Output of a DFT surrogate for possibly hypothetical materials

orthorhombic Rb5ErO4 (Pmmn, #59), Rb_Er center, under the most favorable growth conditions for the defect by ML-r2SCAN with HSE06 band edges (remark: further charges may be stable) -> formation energy with Fermi level in mid gap 1.4 eV
orthorhombic HfFeP(001) surface (Pnma, #62) by ML-r²SCAN -> work function 4.0 eV
cubic nickel orthosilicate(111) surface (Fd-3m, #227), from the bulk band edges by ML-HSE -> ionization potential 5.2 eV
melt-quenched amorphous 69GeO2-12ZnO-11TiO2-8SiO2 (mol%) by ML-r2SCAN+rVV10 (remark: a learned potential made the glass) -> Young's modulus 53 GPa
triclinic ZnZr2WO8 (P-1, #2), V_Zr× center, Zr-rich growth conditions by ML-r²SCAN -> formation energy 14.8 eV
tetragonal Ba5Na3O(110) surface (P4/mmm, #123) by ML-r2SCAN+rVV10 -> work function 2.5 eV
monoclinic Na3Ca2TaSe6 (C2/m, #12), temperature: 300 K by ML-r2SCAN+rVV10 -> isotopically pure lattice thermal conductivity 1.9 W/(m K)
tetragonal SrNiSb3(100) surface (I4mm, #107) by ML-r²SCAN -> work function 3.9 eV
Tl2MoO4 (C2) by ML-r²SCAN -> electronic permittivity 4.2
monoclinic La2GdMgSi2Rh2(110) surface (Cm, #8) by ML-RPBE -> adsorption energy of H by RPBE -0.6 eV
Ta2O5(111) [C2/c]/Ba2SnO4(001) [I4/mmm] by ML-r2SCAN+rVV10 with HSE06 band edges -> valence offset (film less substrate) -0.7 eV
SrSnO3/Ca0.5Pb0.5SnO3 heterostructure, (001) orientation, at the in-plane lattice constant of PbZr0.5Ti0.5O3 by an ML model of a dielectric-dependent hybrid + spin-orbit coupling (remark: this method failed a lab check) -> hole barrier from the first layer into the second -1.4 eV